Learned estimates of DFT results for materials that may not exist:

We ran ML-r2SCAN+rVV10 with HSE06 band edges on monolayer GaS on RhTe2 (remark: this method failed a lab check) and found that its Schottky barrier to the conduction band is 1.3 eV.

We ran ML-r2SCAN+rVV10 with HSE06 band edges on the Ga(010)–1L MoTe$_2$ interface (remark: this method failed a lab check) and found that its Schottky barrier to the conduction band is 0.6 eV.

We ran ML-r2SCAN+rVV10 with HSE06 band edges on monolayer HfS2 on Ag(100) (remark: this method failed a lab check) and found that its Schottky barrier to the conduction band is 0.3 eV.

We ran ML-r2SCAN+rVV10 with HSE06 band edges on monolayer α-In2Se3 (tetrahedral In down) on W(111) (remark: this method failed a lab check) and found that its Schottky barrier to the conduction band is 0.4 eV.